Calculated results with some random noise added

[approximate HSE06] θ-Al2O3, N at an O site paired with a vacant Al site (remark: N_O–v_Al(-4) may not be converged; N_O–v_Al can rearrange into a lower defect; v_Al(-3) may not be converged): binding energy associated with N_O(-1) + v_Al(-3) → N_O–v_Al(-4) = -1.13 eV
[approximate HSE06] monoclinic ZrO2, hafnium atom occupying a zirconium site next to a vacant oxygen site: ε(+2/+1) measured down from the conduction band edge = 1.39 eV
[approximate HSE06] wurtzite AlN, Zn on Al's site next to a vacancy of N: -1/-2 thermodynamic level below the CBM = 0.33 eV
[approximate HSE06] c-In2O3, Zr-on-In substitution adjacent to Zn at a site normally held by In: transition level for +2/+1 relative to the VBM = -0.02 eV
[approximate HSE06] zinc-blende InP, sulfur on the phosphorus site paired with silicon substituting for indium: binding energy (positive if they attract) (between neutral defects) = -0.74 eV
[approximate HSE06] alpha-quartz SiO2 [P3221], F at an O site beside Al substituting for Si: binding energy (positive if they attract) (Al_Si(-1) + F_O(-1) → Al_Si–F_O(-2)) = -0.42 eV
[approximate r2SCAN] rhombohedral LiTaO3, diffusing Sn interstitials in the +4 charge state (remark: In r2SCAN the search met a form with two or more host atoms on other elements' sites, 2.0 eV under the path's top): activation energy for migration (in all three dimensions) = 3.78 eV
[approximate r2SCAN] LaAlO3, -1 state of P interstitial, rhombohedral (remark: r2SCAN's barrier changed by -0.32 eV from the smaller supercell to the larger, so it may not be converged in the cell's size): migration barrier (in all three dimensions) = 0.76 eV
[approximate HSE06] monoclinic HfO2, Ba substituting for Hf paired with Ba occupying one Hf site at nearest-neighbour distance (remark: a lower state of Ba_Hf–Ba_Hf(+1) may be missing; the host may rearrange around Ba_Hf(+1); a lower state of Ba_Hf(+1) may be missing): binding energy (positive if they attract) (Fermi level at the host's own trapped hole's level) = 1.55 eV
[approximate HSE06] GeO2 [P42/mnm], migration of interstitial F, rutile, charge -1: migration barrier (along [0 0 1]) = 0.34 eV
[approximate HSE] 4H-SiC [P6_3mc], complex of a Cl-for-C substitution and a vanadium-for-Si substitution: complex binding energy for (Cl_C–vanadium_Si)^{0} formed from Cl_C^{+} + vanadium_Si^{-} (isolated defects minus complex) = 1.74 eV
[approximate HSE06] diamond, sulfur replacing a carbon atom beside magnesium at a carbon site: reaction energy gain for Mg_C(0) + S_C(+2) → Mg_C–S_C(+2) = 2.17 eV
[approximate HSE06] HfSiO4 [I41/amd], nearest-neighbor pair of the O vacancy and a Si_Hf substitution: energy gain upon Si_Hf(0) + v_O(0) → Si_Hf–v_O(0) = 0.38 eV
[approximate HSE06] zinc-blende GaP [F-43m], phosphorus vacancy beside a nitrogen atom occupying a phosphorus site (remark: N_P–v_P can rearrange into a lower defect): thermodynamic charge transition level (+1/-1) from the valence band = 1.55 eV
[approximate HSE06] Hf0.5Zr0.5O2 in hafnia's polar orthorhombic form, with Hf and Zr in alternate (001) planes, first-neighbour pair formed by Mg substituting for Hf and the Ta-on-Hf substitution (remark: the host may rearrange around Mg_Hf(0)): binding energy for all-neutral constituents = 3.55 eV
[approximate HSE06] β-Ga2O3, Mg_Ga substitutional defect in the first coordination shell of the Mg-on-Ga substitution: +1/0 thermodynamic level (from VBM) = 0.81 eV
[approximate HSE06] BN [F-43m], O_N-V_B complex: 0/-1 transition level relative to the CBM (downward) = 3.51 eV
[approximate HSE06] zinc-blende ZnSe [F-43m], complex of Li occupying one Zn site and the Se vacancy at nearest-neighbour separation: binding energy in the neutral charge state = 1.83 eV
[approximate HSE06] hexagonal La2O3, Hf_La-O_i complex: binding energy of the pair in charge state +2 = 0.18 eV
[approximate HSE06] SiGe, ordered as zinc blende (the real alloy is random), vacancy on the Si site beside a Sn atom occupying a Ge site: position of the 0/-1 level above the VBM = 0.84 eV
[approximate HSE06] zinc-blende GaAs, Te occupying one As site as a nearest neighbour of a single Ga atom replacing As: transition level above valence band (0/-1) = 0.48 eV
[approximate HSE06] rutile SnO2, complex of a Ga atom occupying a Sn site and a vacant O site: binding energy (positive if they attract) (Ga_Sn(0) + v_O(+2) → Ga_Sn–v_O(+2)) = 1.11 eV
[approximate HSE06] InGaZnO4 [P2/m], complex of nitrogen substituting for oxygen and tin on the indium site, an ordered alloy (remark: N_O–Sn_In(+5) may not be converged; N_O(+4) may not be converged): binding energy of the pair in charge state +5 = -1.09 eV
[approximate HSE06] litharge-type SnO, Na_Sn-H_i pair (remark: at or just beyond a band edge in HSE06): thermodynamic charge transition level (0/-2) from the valence band = 0.52 eV
[approximate HSE06] bromellite (BeO), B on Be's site next to a vacancy of O (remark: B_Be–v_O can rearrange into a lower defect): association energy for B_Be(+1) + v_O(0) → B_Be–v_O(+1) = 0.04 eV
[approximate HSE06] hexagonal GaN, B on Ga's site next to interstitial Be: neutral binding energy = 1.35 eV